MgSrO2 (I41/amd), (105)-oriented surface, from the bulk band edges by ML-DFT-HSE06 => electron affinity (EA) -0.3 eV
Na4Fe2Se5 (P21/c) by ML-r²SCAN+U => energy offset ΔE to the next same-spin valence band 0.00 eV
K2C2 (Pnma) by ML-DFT-r2SCAN => C13 16 GPa
MgCl2 (R3c) by ML-r²SCAN+rVV10 => ΔE to next CB 1.4 eV
NiGa3Al6 (P3m1) by ML-DFT-r2SCAN => minimum plasma frequency 5.0 eV
ErZr3Zn2Fe3B (P63mc) by ML-DFT-r2SCAN => ε_2 at 1 eV excluding the intraband (Drude) term 40
Rb3Ca2NpS6 (C2/m) by ML-r²SCAN+rVV10 shifted to the HSE06 gap => ideal solar conversion efficiency of a 0.5 micron thick PV cell without phonon-assisted absorption 14 %
Y7Ga7Fe3Ni16 (Imm2) by ML-DFT-r2SCAN => λ at the reflectance dip 478 nm